Surrogate-model predictions

## TiSi(110) (Pnma) on a La₂O₂S(01-11) (P-3m1) substrate
ML-estimated r²SCAN+rVV10 results
remark: this method failed a lab check: work of separation
work of separation: 1.19 J/m²

## TaGe₂(0001) (P6₂22) on a PdCu₃(111) (Pm-3m) substrate
ML-estimated r²SCAN+rVV10 results
work of separation: 3.3 J/m²

## Cu₂O(110) (Pn-3m) on a GaSb(110) (F-43m) substrate
ML-estimated r²SCAN+rVV10 results
work of separation: 1.04 J/m²

## La(001) on Ti-ended Ti2GaC(0001) (211 MAX structure)
ML-estimated r²SCAN+rVV10 results
remark: this method has passed no lab check, and failed one on pairs that react
work of separation: 2.58 J/m²

## Pt(111)/tugarinovite-type WO₂(100)
ML-estimated r²SCAN+rVV10 results
remark: this method has passed no lab check, and failed one on pairs that react
work of separation: 2 J/m²

## Al(111)/rutile-type IrO₂(110)
ML-estimated r²SCAN+rVV10 results
remark: this method has passed no lab check, and failed one on pairs that react
work of separation: 3.52 J/m²

## Sr₃SiO(100) (Pnma) on a BaSnF₆(01-12) (R-3) substrate
ML-estimated r²SCAN+rVV10 results
work of separation: 1.67 J/m²

## P6422 TaSi2(10-10) on P63/mmc Er(0001)
ML-estimated r²SCAN+rVV10 results
work of separation: 3.57 J/m²

## TaIrTe₄(001) (Pmn2₁) on a WN(0001) (P-6m2) substrate
ML-estimated r²SCAN+rVV10 results
work of separation: 1.55 J/m²

## Ca(100) (Fm-3m) on a Mo₃Si(100) (Pm-3n) substrate
ML-estimated r²SCAN+rVV10 results
work of separation: 2.29 J/m²

## P-4m2 AlInAs2(112) [zincblende (110)] on P63/mmc MoSe2(0001)
ML-estimated r²SCAN+rVV10 results
work of separation: 0.26 J/m²

## Nb₂O₅(100) (C2/c) on an AlN(11-20) (P6₃mc) substrate
ML-estimated r²SCAN+rVV10 results
work of separation: 2.58 J/m²